Estimated by a model fitted to DFT

1. cuprite Cu2O, first-neighbour pair formed by the Cl_O substitutional defect and the Cl-on-O substitution: ML-estimated HSE06 binding energy of the +2 complex -0.41 eV
2. hafnon, HfSiO4, complex of the V_Hf defect and In at a site normally held by Si at nearest-neighbour separation: ML-estimated HSE06 energy released by the reaction In_Si(-1) + v_Hf(-3) → In_Si–v_Hf(-4) 0.1 eV
3. h-BN (P63/mmc), Ga_B-C_i pair: ML-estimated HSE06 charge-conserving binding energy for Ga_B(0) + C_i(0) → Ga_B–C_i(0) 0.78 eV
4. β-Ga2O3, Re_Ga substitution next to substitutional Sb on the Ga sublattice: estimated HSE06 binding energy in the neutral charge state 0.23 eV
5. zinc-blende InP (F-43m), nearest-neighbour configuration of Se occupying one P site and one Mo atom in place of a host In atom: surrogate HSE06 complex binding energy for total charge +1 0.31 eV
6. rock-salt MgO, As in place of one O atom paired with Fe in place of one Mg atom: ML-estimated HSE06 binding energy (positive if they attract) (As_O(-1) + Fe_Mg(+1) → As_O–Fe_Mg(0)) 1.73 eV
7. rhombohedral LaAlO3, complex of Cr at an interstitial site and W occupying one Al site at nearest-neighbour separation: surrogate HSE06 binding energy for E_F pinned at mid-gap -0.06 eV
8. 4H-SiC (P63mc), one Mg atom in place of a host Si atom and the Cr_i defect on neighbouring sites: ML-predicted HSE06 binding energy at E_F = the conduction band's bottom 0.92 eV
9. diamond, H atom at an interstitial site beside substitutional B on the C sublattice: surrogate HSE06 binding energy, neutral complex from neutral partners 3.61 eV
10. monoclinic HfO2 (P21/c), nearest-neighbour pair of an extra Fe atom between lattice sites and a single Y atom replacing Hf: ML-HSE06 binding energy (positive if they attract) (Y_Hf(-1) + Fe_i(+2) → Y_Hf–Fe_i(+1)) 0.7 eV
11. wurtzite GaN, C_i-Cl_i pair: ML-predicted HSE06 binding energy with pair and constituents neutral 1.57 eV
12. tetragonal SrTiO3, F_O-Zn_Ti complex: ML-estimated HSE06 binding energy (positive if they attract) (F_O(+1) + Zn_Ti(-2) → F_O–Zn_Ti(-1)) 0.22 eV